| compound | space group | method | remark | result |
|---|---|---|---|---|
| CeFe14Co6Si2Pt48 | P1 | ML-r2SCAN | - | shear modulus G 70 GPa |
| amorphous As32Ga29S11Sb28 | - | an ML model of a learned potential | - | mass density (ρ) 5.09 g/cc |
| amorphous As16Ga28Te56 | - | ML-r2SCAN+rVV10 | a learned potential made the glass | ΔE_f -0.16 eV atom⁻¹ |
| La2Pt3ZnAl4 | P-4m2 | ML-r2SCAN | - | bulk elastic modulus 113 GPa |